Ba2HgSe2 (Cmcm)
functional: ML-HSE06
electronic permittivity: 6.31

O₆Sr₂TiZr (I4/m)
functional: ML-HSE06
electronic permittivity: 4.44

Bi₂STe₂ (R3̄m)
functional: ML-HSE06+D3
electronic permittivity: 18.4

Ag4TeO5 (C2/c)
functional: ML-r2SCAN
electronic permittivity by r2SCAN: 6.31

AlBr₃CaCl₆Se (C2/c)
functional: ML-r²SCAN and r²SCAN+rVV10
electronic permittivity: 3.39

Ba5SrIn2Te6S3 (P213)
functional: ML-HSE06
electronic permittivity: 5.90

AlAsH₃P₃Tl₂ (Cmc2₁)
functional: ML-HSEsol
electronic permittivity: 8.00

Ba₆O₁₈OsTi₂Y₃ (C2/m)
functional: ML-HSE06
electronic permittivity: 4.81

Na2Zr6O13 (C2/m)
functional: ML-r2SCAN
electronic permittivity: 3.84

AlGaLi₂Te₄ (I4̄)
functional: ML-r²SCAN and r²SCAN+rVV10
electronic permittivity: 6.10

AlNiO₈W₂ (P1)
functional: ML-r2SCAN
electronic permittivity by r2SCAN: 6.13

B₂CaGeO₆ (R3̄)
functional: ML-r2SCAN
electronic permittivity: 3.10

Mn₃O₂₂Ta₆Ti₂ (P2₁)
functional: ML-HSE06
electronic permittivity: 4.75

GdHf7HO15 (P1)
functional: ML-HSE06
electronic permittivity: 4.26

Ni₂O₈SrV₂ (Pm)
functional: ML-HSE06, on the structure from r²SCAN+U
electronic permittivity: 4.05

Li₂O₇W₂ (Pbcn)
functional: ML-r²SCANh
electronic permittivity: 3.64

trigonal BiF₃
functional: ML-HSE06
electronic permittivity: 3.41

Bi₂HgS₄ (C2/m)
functional: ML-HSE06
electronic permittivity: 9.3

Cu₃PoSe₂TaTe (P1)
functional: ML-HSE06
electronic permittivity: 8.2

O₂₄Sb₃Sc₁₁ (P1)
functional: ML-r2SCAN
electronic permittivity: 4.26

LiRhSe2 (P-3m1)
functional: ML-r2SCAN
electronic permittivity by r2SCAN: 13.5

InS₅Sr₂Y (Cmc2₁)
functional: ML-r2SCAN
electronic permittivity: 5.36

AsMg₃N (Imma)
functional: ML-r²SCAN and r²SCAN+rVV10
electronic permittivity: 8.1

K3Rb3Ce2Sb4Te12 (C2/m)
functional: ML-r2SCAN
electronic permittivity by r2SCAN: 8.6